# Surrogate-model predictions (not first-principles results)

AlVFe3O7 (C2/c, no. 15) | ML-r2SCAN+U | incompressibility: 192 GPa
Ti3RhN (R-3c, no. 167) | ML-r²SCAN | predicted VBM–CBM gap: 0.0 eV